Approximate values from a learned model for possibly hypothetical materials (not first-principles results):

| Crystal | Symmetry | System | Method | Remark | Result |
|---|---|---|---|---|---|
| hafnium metal (Hf) | P63/mmc, No. 194 | vanadium dissolved at low concentration | ML-r²SCAN | - | heat of solution from its element 0.61 eV |
| Cd2Si5N8(100) surface | Pmn21, No. 31 | - | ML-r²SCAN | - | ionization energy 5.66 eV |
| Pt6Bi6La | Immm, No. 71 | - | ML-r²SCAN | - | plasma frequency 3.65 eV |
| largely disordered Au3Lu on top of ZrO2, interfacial oxygen 2 nm⁻² | - | - | ML-r²SCAN | a learned potential made the glass | unrelaxed work of separation 3.70 J/m² |
| Sn2NiRh | I4/mmm, No. 139 | - | ML-r²SCAN | - | formation energy -0.29 eV/atom |
| NiGeS3 | Amm2 | - | ML-r2SCAN+rVV10 | without LO-TO splitting | highest zone-center phonon frequency 446 cm-1 |
| WTa | Fd-3m, No. 227 | Ta diffusion via vacancies, path: the easiest | ML-r2SCAN on a learned potential's paths | - | migration barrier 1.25 eV |
| β-(Al0.375Ga0.625)2O3/β-(Al0.625Ga0.375)2O3 on β-Al0.5Ga1.5O3(001) | - | - | an ML model of a dielectric-dependent hybrid+SOC | this method failed a lab check | electron barrier from the first layer into the second 0.48 eV |
| WB on AlGaN2(000-1) | - | - | ML-r2SCAN with HSE06 band edges | this method failed a lab check | electron barrier 1.27 eV |
| trigonal Te(10-10)/wurtz-kesterite Ag2ZnSiS4(010) junction | - | - | ML-r2SCAN+rVV10 with HSE06 band edges | - | valence offset (film less substrate) 1.49 eV |
| MoW2Nb | F-43m, No. 216 | - | ML-r²SCAN | - | bulk modulus 272 GPa |
| GaSc5Mg4(201) surface | P4/m, No. 83 | - | ML-r²SCAN | - | work function 3.58 eV |
| strontium tantalum oxynitride (SrTaO2N) | I4/mcm, No. 140 | (101) face, from the bulk band edges | ML-HSE06 | - | ionization energy 5.52 eV |
| Ba3CuTa2O9 | P-3m1 | - | ML-r2SCAN+U | - | mean linear thermal expansion at 300 K 10.5 ppm/K |
| Nb4O3N | Cmce | - | ML-r²SCAN | - | predicted band gap 0.00 eV |
| In(101)/WSi-terminated W5Si3-structured W5Si3(110) | - | - | ML-r2SCAN+rVV10 | this method failed a lab check | work of separation 2.55 J/m² |